# Estimates from a network trained on simulations for real and hypothetical materials (not simulated directly)

Calculations on N substituting for O in MgGeO3 in #63 with ML-r²SCAN with HSE06 band edges (remark: further charges may be stable) yield a transition level above valence band (+1/0) of 1.8 eV. Calculations on hexagonal CuAlO2(11-20) grown on α-B6O(01-12) with ML-r²SCAN+rVV10 (remark: this method failed a lab check) yield a work of separation of 2.4 J/m². With ML-r²SCAN+rVV10, we obtain for indium tin zinc oxide glass (In0.46Sn0.42Zn0.12O1.65) (remark: a learned potential made the glass) a density of 6.7 g/cm³. With ML-r²SCAN+rVV10, we obtain for CsNiAl2Si in #129 a formation energy of -0.2 eV/atom.